ZnCd3 (space group P63/mmc) / ML-r2SCAN+rVV10 / bulk elastic modulus 65 GPa
non-crystalline 73Al2O3·27B2O3 / ML-r²SCAN (remark: a learned potential made the glass) / zero-frequency dielectric constant 7.16
Li5NbO5 (space group C2/m), O_i center / ML-HSE06 (remark: further charges may be stable) / (0/-) CTL above the VBM 2.04 eV
NaNbO3 (space group R3c) / ML-HSE06 (remark: without LO-TO splitting) / highest optical phonon frequency at Γ 944 1/cm